Crystal  Space group  System  Theory  Result
Ga<sub>2</sub>SiS  No. 122  (102)-oriented surface  ML-r2SCAN+rVV10  γ<sub>surf</sub> 0.91 J m⁻²
Ti<sub>2</sub>Pa<sub>2</sub>O<sub>9</sub>  No. 59  (001)-oriented surface  ML-DFT (r2SCAN)  ionization potential 7.36 eV